Machine-learning estimates, not calculations

Fm-3m Pt(100) on Pm-3m TaIr3(111)
functional: estimated r2SCAN+rVV10
work of separation: 5 J/m^2

Im-3m Ra(110) on Fd-3m LaNi2(111)
functional: estimated r2SCAN+rVV10
work of separation: 1 J/m^2

kagome CoSn(10-10)/rhombohedral MgTiO3(0001)
functional: estimated r2SCAN+rVV10
remark: this method failed a lab check: work of separation
work of separation: 1.1 J/m^2

rhombohedral Ni3C(01-12)/trigonal BaMg2Bi2(10-11)
functional: estimated r2SCAN+rVV10
remark: this method failed a lab check: work of separation
work of separation: 2.2 J/m^2

spinel ZnAl2S4(110)/orthorhombic CrSBr(001)
functional: estimated r2SCAN+rVV10
work of separation: 0.2 J/m^2

P-3m1 TiS2(0001) on Fm-3m CaS(100)
functional: estimated r2SCAN+rVV10
work of separation: 0.4 J/m^2

I4/mcm Hf2Ge(112) on I4/mmm TiAl3(101)
functional: estimated r2SCAN+rVV10
work of separation: 3.4 J/m^2

fcc Pt(100)/rhombohedral YOF(01-12)
functional: estimated r2SCAN+rVV10
remark: this method failed a lab check: work of separation
work of separation: 1.1 J/m^2